Rough figures, taken from calculations and perturbed at random.

For F on O's site next to N on O's site in hexagonal La2O3 (P-3m1), we find the approximate HSE transition level above valence band (0/-2) to be about 5.12 eV.
For a complex of substitutional Ca on the Hf site and substitutional Lu on the Hf site (Ca$_{\mathrm{Hf}}$–Lu$_{\mathrm{Hf}}$) in baddeleyite-type HfO$_2$ (remark: the host may rearrange around Ca_Hf–Lu_Hf(+2); the host may rearrange around Ca_Hf–Lu_Hf(+1)), approximate HSE gives the transition level above valence band (+2/+1) as about -0.09 eV.
For a complex of an Al substitutional and an As substitutional (Al$_{\mathrm{C}}$–As$_{\mathrm{C}}$) in cubic C (Fd$\bar{3}$m), we find the approximate r²SCAN transition level above valence band (+1/0) to be 1.05 eV.
We consider N on O's site next to N on O's site in ZrSiO4 (I41/amd), for which the approximate HSE transition level above valence band (0/-2) is 3.04 eV.
In the case of a complex of a vacant O site and the H interstitial (Va$_{\mathrm{O}}$–H$_{\mathrm{i}}$) in monoclinic ordered Hf$_{0.5}$Zr$_{0.5}$O$_2$ (Pc, ordered alloy structure) (remark: the atom fills the vacancy), the transition level above valence band (+1/-1) from approximate HSE is about 4.7 eV.
With exchange and correlation described by approximate r²SCAN, the transition level above valence band (0/-3) for F on O's site next to a vacancy of Si in HfSiO4 (I41/amd) (remark: the host may rearrange around F_O–v_Si(0); F_O–v_Si can rearrange into a lower defect) is 2.54 eV.
The transition level above valence band (+1/0) for N on O's site next to P on Si's site in α-quartz SiO2 (P3221), according to approximate PBE0, is 1.59 eV.
For the transition level above valence band (+2/+1) for a complex of substitutional Li on the Al site and a vacant N site (Li$_{\mathrm{Al}}$–Va$_{\mathrm{N}}$) in wurtzite AlN (P6$_3$mc), the approximate PBE0 value is 0.5 eV.
The approximate r²SCAN prediction for the transition level above valence band (+5/+4) of a complex of substitutional C on the O site and the Li interstitial (C$_{\mathrm{O}}$–Li$_{\mathrm{i}}$) in beta-Ga$_2$O$_3$ (C2/m) (remark: C_O–Li_i(+5) may not be converged; the host may rearrange around C_O–Li_i(+4); the host may rearrange around C_O–Li_i(+5)) is about 0.9 eV.
We consider a complex of substitutional N on the O site and the F interstitial (N$_{\mathrm{O}}$–F$_{\mathrm{i}}$) in monoclinic HfO$_2$ (remark: N_O–F_i(+4) can rearrange into a lower defect; the host may rearrange around N_O–F_i(+4); N_O–F_i(+3) can rearrange into a lower defect; the host may rearrange around N_O–F_i(+3); N_O–F_i can rearrange into a lower defect), for which the approximate PBE0 transition level above valence band (+4/+3) is 1.33 eV.
